Estimated by a model fitted to DFT

At the ML-estimated DFT-HSE06 level, Mg substituting for Hf next to Si substituting for Zr in hafnium zirconium oxide HfZrO4 in Pc (atomically ordered alloy) shows a binding energy (isolated defects minus complex) for neutral defects of 1.3 eV.
At the estimated DFT-HSE06 level, Na substituting for Zn next to Se substituting for O in zinc oxide ZnO shows a binding energy (isolated defects minus complex) for n-type limit, E_F = E_c of -0.11 eV.
According to estimated DFT-HSE06, Se substituting for O next to Zr substituting for Ga in monoclinic Ga2O3 has a binding energy (isolated defects minus complex) for E_F = E_v + E_g/2 of -0.38 eV.
At the surrogate DFT-HSE06 level, P substituting for Hf next to Ti substituting for Hf in monoclinic HfO2 in P21/c shows a binding energy (isolated defects minus complex) for P_Hf′ + Ti_Hf′ ⇌ (P_Hf-Ti_Hf)′′ of 0.1 eV.
According to ML-estimated DFT-HSE06, As substituting for C next to Ti substituting for C in 4H-SiC in P63mc has a binding energy (isolated defects minus complex) for neutral defects of 0.45 eV.
According to estimated DFT-HSE06, Fe substituting for Zr next to W substituting for Zr in monoclinic ZrO2 in P21/c has a binding energy (isolated defects minus complex) for Fe_Zr′ + W_Zr^• ⇌ (Fe_Zr-W_Zr)^× of 0.57 eV.
According to ML-DFT-HSE06, Ni substituting for Si next to Sb substituting for Si in hafnon (HfSiO4) has a binding energy (isolated defects minus complex) for Ni_Si^• + Sb_Si^• ⇌ (Ni_Si-Sb_Si)^•• of -0.21 eV.
According to ML-estimated DFT-HSE06, As on In's site next to Zr on Zn's site in InGaZnO4 in P2/m (an ordered alloy) has a binding energy (isolated defects minus complex) for neutral defects of 0.34 eV.
At the surrogate DFT-HSE06 level, C on O's site next to interstitial C in rutile GeO2 in P42/mnm shows a binding energy (isolated defects minus complex) for n-type limit, E_F = E_c of 2.38 eV.
According to ML-predicted DFT-HSE06, Mn on Al's site next to interstitial Cu in α-Al2O3 in R-3c has a binding energy (isolated defects minus complex) for Mn_Al^• + Cu_i^•• ⇌ (Mn_Al-Cu_i)^••• of -0.43 eV.
According to surrogate DFT-HSE06, Ca substituting for Zn next to a Mn interstitial in zinc selenide ZnSe has a binding energy (isolated defects minus complex) for Ca_Zn^× + Mn_i^× ⇌ (Ca_Zn-Mn_i)^× of 0.19 eV.
At the ML-predicted DFT-HSE06 level, Ta substituting for Y next to a N interstitial in C-type Y2O3 shows a binding energy (isolated defects minus complex) for Ta_Y^•• + N_i^•• ⇌ (Ta_Y-N_i)^•••• of -0.81 eV.
At the estimated DFT-HSE06 level, Hf on In's site next to Te on O's site in bixbyite In2O3 in Ia-3 shows a binding energy (isolated defects minus complex) for Hf_In^• + Te_O^•• ⇌ (Hf_In-Te_O)^••• of -0.59 eV.
At the estimated DFT-HSE06 level, As substituting for N next to a Cl interstitial in gallium nitride GaN shows a binding energy (isolated defects minus complex) for As_N^× + Cl_i^• ⇌ (As_N-Cl_i)^• of 0.29 eV.
According to ML-estimated DFT-HSE06, a vacancy of N next to a vacancy of N in wurtzite AlN in P63mc has a binding energy (isolated defects minus complex) for V_N^• + V_N^• ⇌ (V_N-V_N)^•• of -0.35 eV.
At the surrogate DFT-HSE06 level, Si on the N site next to a Na interstitial in β-Si3N4 in P63/m shows a binding energy (isolated defects minus complex) for Si_N′ + Na_i^• ⇌ (Si_N-Na_i)^× of 1.01 eV.
At the ML-DFT-HSE06 level, N substituting for O next to Sn substituting for Ce in ceria (CeO2) in Fm-3m shows a binding energy (isolated defects minus complex) for N_O^••••• + Sn_Ce^× ⇌ (N_O-Sn_Ce)^••••• of 1.11 eV.
According to surrogate DFT-HSE06, B substituting for Mg next to P substituting for Mg in magnesium oxide MgO has a binding energy (isolated defects minus complex) for B_Mg^× + P_Mg′ ⇌ (B_Mg-P_Mg)′ of 3.09 eV.
According to ML-predicted DFT-HSE06, a vacancy of Si next to interstitial Cr in Si2N2O in Cmc21 has a binding energy (isolated defects minus complex) for p-type limit, E_F = E_v of 1.45 eV.
At the ML-DFT-HSE06 level, Zn on Ge's site next to Zn on Ge's site in diamond-cubic Ge in Fd-3m shows a binding energy (isolated defects minus complex) for Zn_Ge′′ + Zn_Ge′′ + 3 h⁺ ⇌ (Zn_Ge-Zn_Ge)′ of -0.11 eV.
At the ML-predicted DFT-HSE06 level, an As substitutional next to a Ca substitutional in Si shows a binding energy (isolated defects minus complex) for As_Si^• + Ca_Si^× ⇌ (As_Si-Ca_Si)^• of 0.88 eV.
According to ML-predicted DFT-HSE06, C substituting for S next to Mg substituting for Zn in cubic ZnS has a binding energy (isolated defects minus complex) for C_S^× + Mg_Zn^× ⇌ (C_S-Mg_Zn)^× of 0.27 eV.
At the ML-predicted DFT-HSE06 level, In substituting for Sn next to a Cr interstitial in rutile SnO2 shows a binding energy (isolated defects minus complex) for n-type limit, E_F = E_c of 0.65 eV.
According to ML-predicted DFT-HSE06, F on N's site next to interstitial H in h-BN in P63/mmc has a binding energy (isolated defects minus complex) for F_N^• + H_i′ ⇌ (F_N-H_i)^× of 3.04 eV.